Calculated results with some random noise added

[approximate HSE06] o-HfO2 in Pca21, C on O's site next to Si on Hf's site (remark: some electrons of C_O–Si_Hf(-4) may be the host's own): fixed-charge binding energy (q = -4) = 0.05 eV
[approximate HSE06] 4H-SiC, complex of fluorine substituting for carbon and nitrogen replacing a carbon atom: charge-neutral pair binding energy = 1.25 eV
[approximate HSE06] B1 MgO, Ga_Mg-H_i pair: binding energy (positive if they attract) (Ga_Mg(+1) + H_i(-1) → Ga_Mg–H_i(0)) = 1.26 eV
[approximate HSE06] ZnTe in F-43m, Cl at a site normally held by Te adjacent to the Cl_Te substitutional defect (remark: the host may rearrange around Cl_Te–Cl_Te(-2); the host may rearrange around Cl_Te(-1)): complex binding energy for total charge -2 = 0.13 eV
[approximate HSE06] corundum (Al2O3), Hf on Al's site next to N on O's site: complex binding energy for total charge -2 = -0.22 eV
[approximate HSE06] wurtzite AlN, Li on the Al sublattice in the first coordination shell of substitutional Ca on the Al site: ε(0/-2) referenced to the valence band edge = 1.3 eV
[approximate HSE06] bixbyite In2O3, Ge on In's site next to interstitial F (remark: Ge_In–F_i can rearrange into a lower defect): +1/0 charge-state transition energy above the VBM = 0.55 eV
[approximate HSE06] crystalline InGaZnO4, with Ga and Zn ordered in rows, Li on Zn's site next to N on O's site: stabilization energy of the pair in Li_Zn(-1) + N_O(0) → Li_Zn–N_O(-1) = 0.12 eV
[approximate HSE06] wurtzite GaN, P on N's site next to a vacancy of N: location of ε(+1/0) above the valence band edge = 2.72 eV
[approximate r2SCAN] BeO in P63mc, Co migration by the interstitial mechanism, wurtzite, charge +1, unpaired electrons: 2: rate-limiting migration barrier (within the (0 0 1) plane) = 0.69 eV
[approximate r2SCAN] zinc-blende AlAs, diffusing Be interstitials carrying total charge +2: migration barrier (in all three dimensions) = 1.04 eV
[approximate HSE06] HfZrO4 in Pc, substitutional Sc on the Hf site next to W occupying one Hf site, an ordered alloy: binding energy of the pair in charge state -2 = -0.32 eV
[approximate HSE06] diamond, interstitial C atom in the first coordination shell of B at a site normally held by C: binding energy (positive if they attract) (B_C(-1) + C_i(+1) → B_C–C_i(0)) = 1.42 eV
[approximate HSE06] monoclinic ZrO2, C on O's site next to Ti on Zr's site: charge-neutral pair binding energy = 1.13 eV
[approximate HSE06] wurtzite ZnO, O vacancy beside substitutional N on the O sublattice (remark: the host may rearrange around N_O(+3)): binding energy at E_F = the valence band's top = -1.63 eV
[approximate HSE06] SnO2 in P42/mnm, F migration by the interstitial mechanism, rutile, charge +1: rate-limiting migration barrier (along [1 1 0]) = 1.43 eV
[approximate HSE06] zinc-blende GaAs in F-43m, As on the Ga sublattice and one C atom in place of a host As atom on neighbouring sites: energy lowering upon pairing, As_Ga(0) + C_As(-1) → As_Ga–C_As(-1) = -0.23 eV
[approximate r2SCAN] orthorhombic Si2N2O, +2 state of interstitial Ca atoms: energy barrier for diffusion (excluding formation) (along [0 0 1]) = 0.91 eV
[approximate HSE06] beta-Si3N4, B on the Si site next to substitutional B on the Si sublattice (remark: the host may rearrange around B_Si–B_Si(+1)): stabilization energy of the pair in B_Si(0) + B_Si(0) + h⁺ → B_Si–B_Si(+1) = 2.02 eV
[approximate r2SCAN] rock-salt ZrN, interstitial He: migration energy (in all three dimensions) = 0.76 eV
[approximate HSE06] cubic Y2O3 in Ia-3, substitutional Ge on the Y site and an empty O lattice site on neighbouring sites: transition level above valence band (-1/-2) = 4.85 eV
[approximate r2SCAN] SrTiO3, interstitial F atoms carrying total charge -1, tetragonal: activation energy for migration (within the (1 1 0) plane) = 1.08 eV
[approximate HSE06] hexagonal BN, nearest-neighbor pair of Mg in place of one B atom and Be on the B site (remark: Be_B–Mg_B(+2) can rearrange into a lower defect): binding energy associated with Be_B(0) + Mg_B(+1) + h⁺ → Be_B–Mg_B(+2) = 1.69 eV
[approximate r2SCAN] CaF2, Cr_int in charge state +1, fluorite-type, unpaired electrons: 5 (remark: r2SCAN's barrier changed by -0.31 eV from the smaller supercell to the larger, so it may not be converged in the cell's size): kinetic barrier to long-range diffusion (in all three dimensions) = 1.48 eV